Al6Ta3LiN12 [P3m1] by ML-r²SCAN -> bulk modulus B0 193 GPa
amorphous lanthanum magnesium scandium oxide (Mg/(La+Mg+Sc) = 0.08, Sc/(La+Mg+Sc) = 0.05) by ML-r²SCAN (remark: a learned potential made the glass) -> static relative permittivity 26.0